Machine-learning estimates (not calculations):

ML-r2SCAN run on Ga2GeS in No. 122 finished: mean electron effective mass = 0.094 m_e